According to ML-DFT-r2SCAN, B2GeO3 (space group Cmc21) has a mean lattice thermal conductivity with one isotope of each element at 300 K by the Boltzmann equation in r2SCAN of 22.6 W/(m K). At the ML-DFT-r2SCAN level, GdB2 deposited on AlSb(110) shows an interface energy of 0.58 J/m². At the ML-DFT-r2SCAN level, the (1-10) surface of SrSnO3 (space group P-1) shows an ionization energy of 5.27 eV. At the ML-DFT-r2SCAN level, the a-SiO2/a-HfO2 interface with Ca–Li oxide interlayer (cation ratio 75:25) (remark: a learned potential made the glass; this method failed a lab check; the HfO2 is largely crystalline) shows a threshold shift of -0.874 V. At the ML-DFT-r2SCAN level, the (10-1) surface of ZrZn (space group P21/m) shows a work function of 3.86 eV. At the ML-DFT-r2SCAN level, La2TaIrIn4 (space group P-43m) shows a plasma frequency of 2.68 eV. According to ML-DFT-r2SCAN, Cu2NiAgN (space group P4/mmm) has a shear modulus of 55 GPa. At the ML-r2SCAN and r2SCAN+rVV10 level, Sr2Sn2TeSe3 (space group Cc) shows an electronic permittivity of 11.5. At the ML-DFT-r2SCAN level, ScPdB3 (space group Cmcm) shows a plasma frequency of 3.59 eV. According to ML-r2SCAN+rVV10 with HSE06 band edges, a Li-for-Zn substitution (Li_Zn) in Cd2ZnTe3 (space group Cc) (remark: further charges may be stable) has a transition level above valence band (0/-1) of 0.03 eV. According to ML-DFT-r2SCAN, a PtSc gate on a-HfSiO4 (remark: a learned potential made the glass; this method failed a lab check) has an effective work function of 3.86 eV. At the ML-DFT-r2SCAN level, TiNbTaAl (space group F-43m) shows a shear modulus of 50 GPa.